1. amorphous Se38Zn33W19Ga10 oxide: ML-DFT (r2SCAN) (remark: a learned potential made the glass) static dielectric constant 10.0